# A fitted model's guesses for real and hypothetical materials

ML-DFT-r2SCAN run on largely disordered HfPt on a HfO2 substrate, with 7 interfacial O atoms per nm² (remark: a learned potential made the glass) finished: unrelaxed work of adhesion = 4.2 J/m2
ML-DFT-r2SCAN run on amorphous Zr52Ta48 (remark: a learned potential made the glass) finished: ΔE_form = 0.2 eV per atom
ML-r2SCAN+rVV10 run on rhombohedral Ba2NF(0001) on an orthorhombic Li2PdO2(011) substrate (remark: this method failed a lab check) finished: work per unit area to separate the interface into two free surfaces = 0.9 J/m2
ML-DFT-HSE06 run on CsAl3Te6W2O21 [C2] finished: predicted bandgap = 2.8 eV